W3SeS2O9 in #2, for T = 300 K
functional: ML-r²SCAN
isotopically pure lattice thermal conductivity: 3.0 W/(m K)

La7CeAlGa10Ni in Cm
functional: ML-r²SCAN
estimated band gap: 0.0 eV

Li3Y4AgSe8 in #166
functional: ML-r²SCAN
electronic permittivity by r2SCAN: 6.5

Re (0001)/monolayer SnSe contact
functional: ML-r²SCAN+rVV10 with HSE06 band edges
remark: this method failed a lab check
electron barrier: 0.7 eV

CsCaSc2Se4 in Cmcm, (110) surface
functional: ML-r²SCAN+rVV10
surface energy: 0.5 J/m2

Mg12Ag7Al2 in #65, (001)-oriented surface
functional: ML-RPBE
adsorption energy of O by RPBE: -1.5 eV

Ti3Ge6Sb3Ir8Ru4 in #186
functional: ML-HSE
estimated band gap: 0.0 eV

Cu3Au (111) in contact with LaScO3 (100)
functional: ML-r²SCAN+rVV10 with HSE06 band edges
electron barrier: 2.6 eV

a-SiO2/a-HfO2 (oxide layer: 75% U + 25% Sm)
functional: ML-r²SCAN
remark: a learned potential made the glass; this method failed a lab check; the HfO2 is largely crystalline
threshold shift: -0.22 V

LaScCo6O12 in #12
functional: ML-HSE
estimated band gap: 3.5 eV

P4/nmm BaZrN2(001) on Fd-3m Si(100)
functional: ML-r²SCAN+rVV10 with HSE06 band edges
valence offset (film less substrate): -0.6 eV

Fe (100)/monolayer α-In2Se3 (tetrahedral In down) contact
functional: ML-r²SCAN+rVV10 with HSE06 band edges
remark: this method failed a lab check
electron barrier: 0.4 eV

MgHfAu2 in Fm-3m
functional: ML-r²SCAN
plasma frequency: 6.0 eV

Mg6MnZn6Au6 in R-3
functional: ML-r²SCAN
bulk modulus: 87 GPa

two-layer In2Te5 (bulk space group 15)
functional: ML-r²SCAN+rVV10
remark: this method failed a lab check
work of separation: 0.28 J/m²

Cu2InAlTe4 in #189
functional: ML-r²SCAN+rVV10
hole mass: 0.5 m_e

CdGa12AsHSO20 in #14
functional: ML-HSE
estimated band gap: 3.1 eV

I41/a SrAu2O4(100) on P4/mbm Hf3Si2(100)
functional: ML-r²SCAN+rVV10
remark: this method failed a lab check
work of separation: 6.1 J/m²

interface of AlGaAs (Al content 12.5%) with InAlP (In content 87.5%), (001) orientation, at the in-plane lattice constant of GaP0.3125Sb0.6875
functional: ML-HSE06+SOC
remark: this method failed a lab check
hole barrier from the first layer into the second: 0.6 eV

BaTi2O5 in #62, K_{Ba}
functional: ML-DD-RSH-CAM
remark: further charges may be stable
transition level above valence band (0/-1): 1.9 eV

Rh (111) in contact with SnO2 (100)
functional: ML-r²SCAN+rVV10
remark: this method failed a lab check
work of separation: 1.8 J/m²

Zn2Si2As3P in #5, (101)-oriented surface
functional: ML-r²SCAN+rVV10
surface energy: 1.0 J/m2

SbAl(CoO3)2 in #5, (001)-oriented surface, from the bulk band edges
functional: ML-HSE
ionization energy: 6.4 eV

monoclinic Pb2O3 (100)/tetragonal WO3 (001) heterostructure
functional: ML-r²SCAN+rVV10 with HSE06 band edges
valence offset (film less substrate): 1.1 eV

46Nb2O5–31Bi2O3–23La2O3 glass (mol%)
functional: ML-r²SCAN with HSE06's shift
remark: a learned potential made the glass; this method failed a lab check
estimated Tauc gap: 3.9 eV

a-SiO2/a-HfO2 (oxide layer: 50% Tc + 50% Te)
functional: ML-r²SCAN
remark: a learned potential made the glass; this method failed a lab check; the HfO2 is largely crystalline
threshold shift: -0.48 V

interface of AlGaAs (Al content 6.25%) with InAsP (P content 75%), (110) orientation, at the in-plane lattice constant of InP
functional: ML-HSE06+SOC
remark: this method failed a lab check
electron barrier from the first layer into the second: 0.1 eV

LaCo2Ru in #166, (0001)-oriented surface
functional: ML-r²SCAN
work function: 2.2 eV

Au3Ge in Pm-3m, Au migration by the interstitial mechanism, path: the easiest
functional: ML-r²SCAN on a learned potential's paths
migration barrier: 0.1 eV

Si70H30 glass (1.748 g/cm3)
functional: ML-r²SCAN+rVV10
remark: a learned potential made the glass
formation energy: 0.2 eV/atom

Ac3AgSiS7 in #173, for T = 300 K
functional: ML-r²SCAN
isotopically pure lattice thermal conductivity: 2.1 W/(m K)

Lu2OF4 in #84
functional: ML-HSE
estimated band gap: 7.5 eV